Properties predicted by machine learning for known or invented materials (not calculations)

[ML-r²SCAN] Sr4Al6O12Te in I-43m, at 300 K: isotopically pure lattice thermal conductivity = 1.7 W/(m K)
[ML-r2SCAN+D4] GeTeO in P2₁/c: mean lattice thermal conductivity with one isotope of each element at 300 K by the Boltzmann equation in r2SCAN = 1.7 W/(m K)
[ML-r²SCAN] potassium β-gallate (KGa₁₁O₁₇), at 300 K: isotopically pure lattice thermal conductivity = 4 W/(m K)
[ML-r²SCAN] Zn2InPS2 in Cmc21, at 300 K: isotopically pure lattice thermal conductivity = 21 W/(m K)
[ML-r²SCAN] Ag2MgP2S6 in C2/c, at 300 K: isotopically pure lattice thermal conductivity = 1.2 W/(m K)
[ML-r2SCAN+rVV10] Ba4TeS3 in P2/c, at 300 K: isotopically pure lattice thermal conductivity = 3.2 W/(m K)
[ML-r2SCAN+rVV10] Bi₃SbTe₆ in R3̄m, at 300 K: isotopically pure lattice thermal conductivity = 1.3 W/(m K)
[ML-r²SCAN] La₆Al₂SiSe₆S₁₇ in Pna2₁: mean lattice thermal conductivity with one isotope of each element at 300 K by the Boltzmann equation in r2SCAN = 0.8 W/(m K)
[ML-r²SCAN] WTeO6 in R-3, at 300 K: isotopically pure lattice thermal conductivity = 27 W/(m K)
[ML-r²SCAN] K₂BeGeS₄ in C2/c, temperature: 300: mean lattice thermal conductivity with one isotope of each element at 300 K by the Boltzmann equation in r2SCAN = 0.8 W/(m K)
[ML-r²SCAN] LiIn2GaAsS3 in P-1, at 300 K: isotopically pure lattice thermal conductivity = 4 W/(m K)
[ML-r²SCAN] Cu₂CdSiSe₂S₂ in C2, at 300 K: isotopically pure lattice thermal conductivity = 3 W/(m K)
[ML-r²SCAN] Li₂B₄O₇ (lithium tetraborate) in I4₁cd, at 300 K: isotopically pure lattice thermal conductivity = 2.6 W/(m K)
[ML-r²SCAN] BaRhF₅ in P2₁2₁2₁, at 300 K: isotopically pure lattice thermal conductivity = 1.3 W/(m K)
[ML-r2SCAN+rVV10] MgIn2S4 in I-42m: mean lattice thermal conductivity with one isotope of each element at 300 K by the Boltzmann equation in r2SCAN = 9 W/(m K)
[ML-r²SCAN] NaCdBS₃ in P1̄, at 300 K: isotopically pure lattice thermal conductivity = 0.8 W/(m K)